# Properties predicted by machine learning for known or invented materials

When the (112) facet of tetragonal HfGe$_2$Ga$_5$ (I4/mmm) is calculated with ML-r2SCAN meta-GGA, the work function is 4.25 eV. We ran ML-HSE06 hybrid DFT on cubic rubidium hexachloroplumbate (Fm$\bar{3}$m) and found that its predicted bandgap is 2.29 eV.